Estimated by a model fitted to DFT

crystal & theory & work of separation [J/m²] \\
\hline
Ti(0001) (P6$_3$/mmc)/LaB$_6$(111) (Pm$\bar{3}$m) & ML-r2SCAN+rVV10 & 4.1 \\
Ta$_3$Al$_2$C(110) (P4$_1$32)/NbSe$_3$(001) (P2$_1$/m) & ML-r2SCAN+rVV10 & 2.3 \\